ML estimates for real and hypothetical materials (not first-principles results):

| Crystal | Symmetry | Functional | Estimated VBM–CBM gap [eV] |
|---|---|---|---|
| Cr1 O12 S2 Sc2 | No. 42 | ML-HSE06 | 2.9 |
| Ag1 Ca1 Eu1 I6 In1 | No. 2 | ML-HSE06 | 2.9 |
| Sr2V15Co3O30 | Amm2 | ML-HSE06 | 1.5 |
| Bi4 Br2 Ir1 | No. 12 | ML-HSE06 | 0.3 |
| As1 Ga6 Ge2 Rb2 Sb3 | No. 6 | ML-HSE06 | 0.6 |
| Ca2SeCl2 | R-3m | ML-HSE06 | 4.4 |
| Bi2 O7 Si2 | No. 227 | ML-HSE06 | 4.0 |
| Ge1 In2 N4 Sr1 | No. 7 | ML-DD-r2SCANH with spin-orbit coupling | 2.1 |
| Ag1 Mn1 O3 | No. 2 | ML-HSE06 | 1.0 |
| As2 Cd1 Cu1 La1 | No. 156 | ML-HSE06 | 0.8 |
| H3 Lu2 Sc1 Se6 | No. 62 | ML-HSE06 | 2.5 |
| Al1 F6 K1 Ni1 | No. 74 | ML-HSE06 | 6.2 |
| Fe2 S4 Zn1 | No. 227 | ML-HSE06 | 0.9 |
| Cs4Sb2O5 | Cm | ML-HSE06 | 3.8 |
| N3 Si1 Ta1 | No. 12 | ML-HSE06 | 1.9 |
| C13H15ClN2O4 | No. 2 | ML-HSE06 | 3.5 |